Estimated by a model fitted to DFT

{"formula": "HfZrO4", "sg": "Pc", "case": "vacancy–Te complex (VHf–TeO), ordered alloy structure", "xc": "estimated HSE06 hybrid DFT", "association energy for neutral defects (positive if bound) [eV]": 6.49}
{"formula": "β-Ga2O3", "sg": "C2/m", "case": "Ti on Ga's site next to interstitial Ga", "xc": "estimated HSE06 hybrid DFT", "association energy for E_F = E_v + E_g/2 (positive if bound) [eV]": -0.92}